| Crystal | Space group | Method | High-frequency dielectric constant |
|---|---|---|---|
| SrCa2Se3 | R3m, No. 160 | ML-r2SCAN and r2SCAN+rVV10 | 5.0 |
| Fr4CaBr6 | R-3c, No. 167 | ML-r2SCAN and r2SCAN+rVV10 | 2.8 |
| Na2GeAs2 | Ibam, No. 72 | ML-DFT-HSE06 | 7.4 |
| SrNiIrO4 | Imma | ML-r2SCAN+U and HSE06 | 5.2 |
| Fr4KCl5 | I-43m, No. 217 | ML-DFT-HSE06 | 2.4 |
| LaGa3AgIrSe2O14 | C2/m, No. 12 | ML-DFT-HSE06 | 4.1 |
| CaFe(CO3)2 | P-1 | ML-r2SCAN+U and HSE06 | 2.9 |
| CsK2Be6(BO3)5 | C2, No. 5 | ML-DFT-HSE06 | 2.4 |
| CuSbOS | P4/nmm, No. 129 | ML-DFT-HSE06 | 10 |
| Sr2Ti7O16 | R-3, No. 148 | ML-DFT-r2SCAN | 6.3 |
| Au2Hf2O7 | Fd-3m | ML-PBE0 | 5.7 |
| Mg11As4Se5 | R32 | ML-DFT-HSE06 | 6.4 |